Surrogate-model predictions

{"formula": "monoclinic hafnium oxide", "sg": "P21/c", "case": "Na-on-Hf substitution paired with a W-on-Hf substitution", "xc": "ML-predicted HSE", "association energy for Fermi level at the conduction band minimum (energy released on pairing) [eV]": -0.9}